Estimates, from a fitted model

Columns: ML-estimated Debye θ [K]; ML-estimated bulk modulus [gigapascals]
Al2(CoGe)3 is 447 148
KFeAs is 242 35.2
SrWO3 is 437 192
Sr2Ta3As2O2 is 265 114
EuNiPb is 173 54
Mg3Sb1.99Se0.01 is 229 38.6
BaCrCo0.4Fe0.6As2 is 274 61
cubic FGa2Pt (No. 225) is 235 118
Os0.65Ru0.35 is 494 379
CdMg0.06Ag0.94Sn is 179 64
Ca7Si4As10 is 315 54
Rh15Ir2O15 is 356 238
Ni0.8Co0.2WO4 is 421 167
LaRuGe is 255 66
tetragonal Sr2NiTe0.44W0.56O6 (No. 87) is 410 144
tetragonal CeNi0.56Rh0.24Sn2 (No. 129) is 233 81